Surrogate-model predictions

| compound | functional | remark | work of separation [J/m²] |
|---|---|---|---|
| P$\bar{6}$m2 MoP(10$\bar{1}$0)/P6$_{3}$/mmc SrAgP(10$\bar{1}$2) | ML-estimated r²SCAN+rVV10 | this method failed a lab check: work of separation | 1.58 |